Provenance: each value below was estimated by a machine-learned model emulating the named method, and none was calculated or measured. Some random noise has been added.

The table lists the ML-estimated HSE06 pairwise binding energy for silicon containing Zr on a host lattice site and Al at a site normally held by Si as nearest neighbours (remark: all defects neutral) as 0.5 eV.
The table lists the ML-estimated HSE06 binding energy (separated minus paired, all defects neutral) for Au occupying one Si site immediately neighbouring Zn at an interstitial site in SiGe (F-43m) as 1.8 eV.
Method: ML-estimated r2SCAN; property: interfacial dopant segregation energy; structure: N on the Si sublattice sitting between the CoSi2 film and the Si(110) surface (remark: an idealized interface); value: -1.33 eV.
With the ML-estimated HSE06 functional, the neutral-interstitial binding energy for a vacancy with two Bi on neighbouring lattice sites in germanium after capturing the Pd interstitial works out to 1.89 eV.
For the interstitial trapping energy for the N interstitial held at a dopant-vacancy complex of composition Sb3V in silicon (remark: all defects neutral), the ML-estimated HSE06 value is 0.8 eV.
Going by ML-estimated r2SCAN, the relaxed film-substrate work of separation for Tl(0001) on CrB-type NbB(111) with 7.3 F atoms per square nanometre trapped beneath the film (remark: not checked against measurements) should be 0.88 J/m2.
For reference, the ML-estimated r2SCAN interface segregation energy (referenced to the dopant inside the semiconductor, negative if the best interface site attracts it) for one Ru atom in an interstitial position where amorphous Sc2O3 meets Si3Ge(001) (remark: an idealized interface; a learned potential made the glass) is -0.81 eV.
For a complex of one vacancy and one Al on adjoining lattice sites in germanium with interstitial F attached, we find the ML-estimated HSE06 interstitial trapping energy (energy before capture minus energy after, neutral charge states throughout) to be 1.7 eV.
This section concerns a pair of adjacent defects in zinc-blende GaAs comprising the Sb-on-As substitution and one Al atom in an interstitial position, whose association energy (energy released on pairing, with all species neutral) in ML-estimated HSE06 is 0.39 eV.
Based on ML-estimated HSE06, the binding energy of the added interstitial for W at an interstitial site trapped by a vacant site bordered by two C in substitutional positions in Ge (Fd-3m) (remark: all defects neutral) is estimated at about 5.1 eV.
In this work, the binding energy of the added interstitial for Ge (Fd-3m) containing Co at an interstitial site attached to a dopant-vacancy complex of composition As3V (remark: all defects neutral) at the ML-estimated HSE06 level is 3.2 eV.
In the ML-estimated HSE06 description of one Cr atom in an interstitial position as a nearest neighbour of the S-on-O substitution in bixbyite Sc2O3, the association energy (energy released on pairing, with all species neutral) is about 0.0 eV.
System: the Nb-on-Ca substitution in the first coordination shell of the W interstitial in fluorite CaF2; functional: ML-estimated HSE06; pairing energy (isolated neutral defects minus neutral pair, positive if bound): 2.53 eV.
